Estimates from a network trained on simulations for real and hypothetical materials:

- a-Te$_{37}$As$_{35}$Si$_{17}$Sb$_{11}$: ML-r2SCAN+rVV10 (remark: a learned potential made the glass) energy of formation 0.06 eV per atom